For CsLiMgCdS₃: ML-estimated hardness ≈ 1.91 gigapascals